Crystal & Functional & Interface dipole (ID) [eV] \\
\hline
hexagonal Si3N4(10-10)/cubic CdTe(110) & ML-r²SCAN+rVV10 & 0.9 \\
bcc W(111)/monoclinic Cu2GeS3(010) & ML-r²SCAN+rVV10 & -0.6 \\
TiSi2-type RuAl2(001)/cubic SrTiO3(100) & ML-r²SCAN+rVV10 & 0.5 \\
cubic ZrIr3(110)/tetragonal HgCdTe2(100) [zincblende (110)], coincidence cell 2 & ML-r²SCAN+rVV10 & 0.3 \\
P6/mmm ZrB2(11-20) on Fm-3m CaF2(110), fit 2 & ML-r²SCAN+rVV10 & 1.8 \\
Fm-3m Ag(110) on P41212 TeO2(100) & ML-r²SCAN+rVV10 & 0.3 \\
rhombohedral LiRhO2(0001)/tetragonal Sr4As2O(001) & ML-r²SCAN+rVV10 & -1.6 \\
monoclinic B4C(010)/monoclinic InTaO4(010), coincidence cell 2 & ML-r²SCAN+rVV10 & 0.7 \\
β-Ta2N(11-2-1)/orthorhombic CaZrO3(001) & ML-r²SCAN+rVV10 & 1.6 \\
fcc Pt(111)/cubic SiC2N4(110) & ML-r²SCAN+rVV10 & 0.5 \\
monoclinic ScNbO4(010)/rhombohedral Al2O3(01-12) & ML-r²SCAN+rVV10 & -0.6 \\
P63/mmc Mg(10-11) on F-43m ZnTe(110) & ML-r²SCAN+rVV10 & -0.5 \\
P63/mmc Ti(0001) on I41/a HfGeO4(103) & ML-r²SCAN+rVV10 & 0.2 \\
monoclinic TaAs2(20-1)/tetragonal CuInSe2(101) & ML-r²SCAN+rVV10 & 0.2 \\
P-3m1 HfS2(0001) on Fd-3m Ge(110), fit 2 & ML-r²SCAN+rVV10 & 0.6 \\
rhombohedral RbLaO2(10-14)/tetragonal LaOF(101) & ML-r²SCAN+rVV10 & -1.5 \\
tetragonal InGaAs2(100) [zincblende (110)]/orthorhombic Ag3PSe4(010) & ML-r²SCAN+rVV10 & -0.2 \\
cubic ZrMo2(111)/tetragonal Ba4Sb2O(101) & ML-r²SCAN+rVV10 & 2.9 \\
pyrochlore La2Sn2O7(100)/rhombohedral Al2O3(01-12) & ML-r²SCAN+rVV10 & -1.5 \\
trigonal Si3N4(10-10)/cubic antiperovskite Ca3PN(110) & ML-r²SCAN+rVV10 & 2.7 \\
C2/c Ta2O5(111) on Cmc21 Bi2SiO5(100) & ML-r²SCAN+rVV10 & 0.3 \\
tetragonal Nb4N5(100)/half-Heusler NbFeSb(110) & ML-r²SCAN+rVV10 & -0.7 \\
tetragonal CuBSe2(110)/monoclinic Nb2O5(100) & ML-r²SCAN+rVV10 & 0.0 \\
hexagonal C(0001)/rhombohedral KNdTe2(10-14) & ML-r²SCAN+rVV10 & -0.1 \\
rhombohedral Bi(01-12)/triclinic HfZrO4(110) [baddeleyite (110)], coincidence cell 2 & ML-r²SCAN+rVV10 & 0.2 \\
I4/mmm MoSi2(001) on F-43m BeS(110) & ML-r²SCAN+rVV10 & -0.1 \\
cubic GeTe(100)/tetragonal ZrO2(100) & ML-r²SCAN+rVV10 & 1.4 \\
tetragonal TiGa3(001)/tetragonal SnO2(110) & ML-r²SCAN+rVV10 & -1.7 \\
trirutile MgSb2O6(100)/zircon-type HfSiO4(110) & ML-r²SCAN+rVV10 & 0.2 \\
P63mc GaN(11-20) on P21/c TaON(100) & ML-r²SCAN+rVV10 & -0.9 \\
α-Ti3SiC2(0001)/monoclinic Sc2Si2O7(110) & ML-r²SCAN+rVV10 & 1.6 \\
cubic MgS(100)/cubic RbI(100) & ML-r²SCAN+rVV10 & 0.6 \\